Surrogate-model predictions

Task: estimate the ML-estimated DFT-HSE06 result for a complex of an Ag dopant on a Hf site and a F dopant on an O site in ferroelectric orthorhombic hafnium oxide (remark: shallow levels aren't counted).
Answer: double acceptor level (-/2-) above E$_{v}$ 1.64 eV